Estimated by a model fitted to DFT

| formula | method | remark | work of separation [J/m²] |
|---|---|---|---|
| LaRh(001) [Cmcm]/LiPb(112̄0) [R3̄m] interface | ML-r2SCAN+rVV10 | - | 1.44 |
| ZrRu(100) [Pm3̄m]/RbF(100) [Fm3̄m] interface | ML-r2SCAN+rVV10 | this method failed a lab check: work of separation | 0.61 |
| R-3c Zr3O(10-11) on P4/mbm Nb3B2(100) | ML-r2SCAN+rVV10 | - | 4.07 |
| F-43m NiMnSb(100) on Pm-3m FeNi3(110) | ML-r2SCAN+rVV10 | - | 3.69 |
| LaCd(100) [Pm3̄m]/MnPt(101) [P4/mmm] interface | ML-r2SCAN+rVV10 | - | 2.79 |
| PdSi(111) [Pnma]/TiSb₂(101) [I4/mcm] interface | ML-r2SCAN+rVV10 | - | 1.83 |
| CuAl₂(101) [I4/mcm]/Hf₅Si₃(101̄1) [P6₃/mcm] interface | ML-r2SCAN+rVV10 | - | 3.62 |
| ZnGa₂O₄(100) [Fd3̄m]/InGaP₂(100) [P4̄m2] [zincblende (110)] interface | ML-r2SCAN+rVV10 | - | 1.87 |